Estimated by a model fitted to DFT

surrogate r²SCAN+rVV10 predicts that Cmcm Hf3AlN(010) on I-4 Ni3P(101) has a work of separation of 4.7 J m⁻².
surrogate r²SCAN+rVV10 predicts that MgB9N (0001) (R-3m) with an Al (111) (Fm-3m) overlayer (remark: this method failed a lab check: work of separation) has a work of separation of 2.5 J m⁻².
surrogate r²SCAN+rVV10 predicts that W (110) (Pm-3n) with a TiB2 (10-12) (P6/mmm) overlayer has a work of separation of 4.7 J m⁻².
surrogate r²SCAN+rVV10 predicts that C (111) (Fd-3m) with a Tl2PtCl6 (111) (Fm-3m) overlayer has a work of separation of 0.3 J m⁻².
surrogate r²SCAN+rVV10 gives P63/mmc Nb2GaC(0001) on P63mc PbI2(0001) [4H polytype] (remark: this method failed a lab check: work of separation) a work of separation of 1.1 J m⁻².
surrogate r²SCAN+rVV10 gives I4/mcm Cr5B3(112) on P-62m Pt2Ge(10-10) a work of separation of 4.4 J m⁻².
surrogate r²SCAN+rVV10 predicts that P4/mbm Hf3Si2(100) on Pm-3m LaMg(110) has a work of separation of 2.5 J m⁻².
surrogate r²SCAN+rVV10 gives CrB (111) (Cmcm) with a CoSn (0001) (P6/mmm) overlayer a work of separation of 4.1 J m⁻².
surrogate r²SCAN+rVV10 gives AlGaAs2 (001) (P-4m2) [zincblende (100)] with an YPt3 (100) (Pm-3m) overlayer (remark: this method failed a lab check: work of separation) a work of separation of 2.5 J m⁻².
surrogate r²SCAN+rVV10 gives As2Te3 (100) (C2/m) with a Sr2Nb5O9 (001) (P4/mmm) overlayer (remark: this method failed a lab check: work of separation) a work of separation of 0.8 J m⁻².
surrogate r²SCAN+rVV10 gives CoPt (001) (P4/mmm) with a Pd4Se (001) (P-421c) overlayer a work of separation of 3.9 J m⁻².
surrogate r²SCAN+rVV10 predicts that In (101) (I4/mmm) with a CuAu3 (110) (Pm-3m) overlayer has a work of separation of 2.2 J m⁻².